Q: What does ML-r2SCAN give for Cs5ClO6 [C2/m, No. 12]?
A: The electron effective mass m* is 0.81 m_e.

Task: estimate the ML-r2SCAN result for Li3MgTa9O25 [Pmm2] (at 300 K).
Answer: isotope-pure lattice thermal conductivity (LTC) 3.8 W/(m·K)

Q: What does ML-r2SCAN with HSE06 band edges give for the NiAl/Si(001) metal-semiconductor junction (remark: this method failed a lab check)?
A: The electron injection barrier is 0.49 eV.

Q: What does ML-HSE06 give for the (100) surface of PtB2S4O16 [P-1] (from the bulk band edges)?
A: The E_vac − E_VBM is 8.61 eV.

Task: estimate the ML-HSE06+D3 result for HfTi5C4 [C2/m, No. 12].
Answer: formation energy from the elements -0.81 eV per atom

Q: What does ML-r2SCAN give for ScPd3Au2 [Cmmm, No. 65]?
A: The ωp is 4.39 eV.

Task: estimate the ML-r2SCAN result for OAg5Au2 [Pbcm, No. 57].
Answer: formation energy from the elements -0.14 eV per atom

Task: estimate the ML-r2SCAN result for Mn2Cu3AgSn2S8(10-1) [P-1, No. 2].
Answer: surface formation energy 0.38 J m⁻²

Task: estimate the ML-r2SCAN+rVV10 result for a film of Cu(111) on ReB2(10−10) (rhenium diboride type) (remark: this method failed a lab check).
Answer: ideal work of separation 3.90 J m⁻²

Task: estimate the ML-HSE06 result for Na3TeSO [Cm, No. 8].
Answer: predicted E_gap 1.60 eV

Q: What does ML-HSE06 give for NiGeO3(10-14) [R-3, No. 148] (from the bulk band edges)?
A: The E_vac − E_VBM is 8.50 eV.

Q: What does ML-HSE06 + spin-orbit coupling give for InAs0.9375Sb0.0625/In0.5Ga0.5Sb on GaSb(001) (remark: this method failed a lab check)?
A: The CBO (In0.5Ga0.5Sb − InAs0.9375Sb0.0625) is 0.80 eV.

Task: estimate the ML-HSE06 result for Si2Os6C [P-3m1].
Answer: predicted E_gap 0.00 eV

Task: estimate the ML-r2SCAN+rVV10 with HSE06 band edges result for AlN(10-10)/GdGaO3(100) (remark: 4f levels left out).
Answer: VBO (AlN − GdGaO3) 1.63 eV

Q: What does ML-r2SCAN give for Sc2Co2AgZn5(301) [P4/mbm, No. 127]?
A: The WF is 3.95 eV.

Q: What does an ML model of a dielectric-dependent hybrid + spin-orbit coupling give for the YScO3/LaAlxSc1−xO3 (x = 0.5) heterojunction on a (001) Ca0.5Pb0.5Zr0.5Hf0.5O3 substrate (remark: this method failed a lab check)?
A: The VBO (YScO3 − LaAl0.5Sc0.5O3) is 0.07 eV.

Task: estimate the ML-r2SCAN result for PdNb/a-HfO2 (remark: a learned potential made the glass; this method failed a lab check).
Answer: effective metal work function 4.06 eV

Q: What does ML-r2SCAN give for the ZrSi/GaAs(001) metal-semiconductor junction?
A: The specific interfacial energy is 0.57 J m⁻².

Q: What does ML-r2SCAN+rVV10 give for a neutral missing Pd atom in CaScPd [I4/mmm, No. 139] (in the palladium-rich limit)?
A: The formation enthalpy is 2.49 eV.

Q: What does ML-r2SCAN+rVV10 with HSE06 band edges give for a Hf3AlN(001)/trigonal Si3N4(10-10) stack (remark: this method failed a lab check)?
A: The electron injection barrier is 3.53 eV.

Task: estimate the ML-HSEsol result for Ag4Mg4Al8Te15S [P1, No. 1].
Answer: predicted E_gap 2.28 eV

Q: What does ML-r2SCAN give for NiRu5 [Amm2, No. 38]?
A: The predicted E_gap is 0.00 eV.

Q: What does ML-HSE06 give for a Se-on-Cd antisite defect in CdSe [F-43m, No. 216] (remark: further charges may be stable)?
A: The (+/0) thermodynamic transition level above the valence band edge is 0.51 eV.

Q: What does ML-HSE06 give for the (11-1) surface plane of Cu2O(SeO4) [C2/m, No. 12] (from the bulk band edges)?
A: The E_vac − E_VBM is 8.30 eV.